Surrogate-model predictions for real and hypothetical materials (not simulated directly)

Calculations on Rb2AgMgCl5 (Cmc2_1) with ML-HSE06 hybrid DFT yield an estimated E_g of 4.46 eV.